Surrogate-model predictions

When a complex of Cd substituting for Hf and Al occupying one Hf site at nearest-neighbour separation in monoclinic HfO2 is calculated with ML-estimated HSE06 (remark: shallow levels aren't counted), the position of the 0/-1 level above the VBM is 0.87 eV. We ran ML-predicted r2SCAN on Ti interstitial, q = +4 in AlN (wurtzite) and found that its migration barrier is 2 eV. We ran ML-r2SCAN on bismuth hopping via vacancies in SiC (F-43m) (3C, on C's site, paired with a vacancy of C, charge +2) and found that its migration barrier is 6.32 eV. We ran ML-HSE06 on a nearest-neighbor pair of interstitial Cu and a V_O vacancy in α-Al2O3 (R-3c) (remark: shallow levels aren't counted) and found that its transition level above valence band (+2/+1) is 3.01 eV.